## CaMgSnO4 [Pnma], (101) surface, from the bulk band edges
ML-r²SCAN results
valence band maximum below the vacuum level: 5.81 eV

## amorphous S52Ge35Si13
ML-HSE06 results
remark: a learned potential made the glass
estimated bandgap energy with band tails omitted: 2.32 eV

## AgCrBe4Ba2F16 [#162], (10-11) face, from the bulk band edges
ML-r2SCAN+U results
valence band maximum below the vacuum level: 6.96 eV

## amorphous La52Si44Ti4 oxide
an ML model of a learned potential results
mass per unit volume: 4.69 g/cm³

## GaCaRb8KF14 [#81]
ML-r²SCAN results
remark: without LO-TO splitting
highest-frequency Γ mode without LO–TO splitting: 433 cm^-1

## HgIn2S4 [Fd-3m], (211) surface
ML-r2SCAN+rVV10 results
valence band maximum below the vacuum level: 5.85 eV

## ML HfS2 on a Bi(01-12) electrode
ML-r2SCAN+rVV10 with HSE06 band edges results
remark: this method failed a lab check
n-type Schottky barrier height: 0.26 eV

## Ti12CrNi3C4 [F-43m]
ML-r²SCAN results
remark: without LO-TO splitting
highest-frequency Γ mode without LO–TO splitting: 649 cm^-1

## β-Al1.25Ga0.75O3/β-Al0.75Ga1.25O3 on β-Al0.5Ga1.5O3(010)
an ML model of a dielectric-dependent hybrid with spin–orbit coupling results
remark: this method failed a lab check
barrier height for holes going from β-Al1.25Ga0.75O3 to β-Al0.75Ga1.25O3: -0.09 eV

## RbSi2As2 [#71]
ML-r2SCAN+rVV10 results
modulus of rigidity: 16.9 GPa

## InRbO2 [#166], (10-14) face
ML-r²SCAN results
valence band maximum below the vacuum level: 4.09 eV

## Ga9Zn2Ca3 [#71], (100) face
ML-r²SCAN results
surface energy γ: 0.83 J m-2

## largely disordered BePt on amorphous ZrO2, interfacial oxygen 2 nm⁻²
ML-r²SCAN results
remark: a learned potential made the glass; this method failed a lab check
effective workfunction Φ_eff: 4.27 eV

## SnInPd4Ti2 [#164]
ML-r²SCAN results
modulus of rigidity: 41.7 GPa

## largely disordered AlBe on amorphous ZrO2
ML-r²SCAN results
remark: a learned potential made the glass
unrelaxed work of adhesion: 2.63 J m-2

## Mg2Ir2Nd [#129]
ML-r²SCAN results
modulus of rigidity: 38.8 GPa

## Au4Mg11Nb3 [#65], (191) face
ML-r²SCAN results
surface energy γ: 1.12 J m-2

## TaHo5S4 [#71]
ML-r²SCAN results
incompressibility: 96 GPa

## CuNa2Br4 [#12]
ML-r²SCAN results
effective mass of holes: 3.5 m₀

## pyroxene CoSrGe2O6
ML-r2SCAN+U results
incompressibility: 108 GPa

## In5Sb3S5I2 [#38]
ML-r2SCAN+rVV10 results
effective mass of holes: 0.71 m₀

## BaCaAs [C2/c]
ML-r2SCAN+rVV10 results
unscreened plasma frequency: 0.75 eV

## WSnTiO7 [#166]
ML-r2SCAN+rVV10 results
incompressibility: 83 GPa

## amorphous Se48Ge34As18
ML-r2SCAN+rVV10 results
remark: a learned potential made the glass
density (d): 4.56 g/cm³